ML-DD-RSH-CAM gives Li on Cd's site in CdGaPS (R3m) (remark: further charges may be stable) a trap level E_t − E_v (0/1−) of 0.34 eV.
ML-r²SCAN gives La3W on amorphous Al2O3 (remark: a learned potential made the glass; this method failed a lab check) an effective work function of 3.38 eV.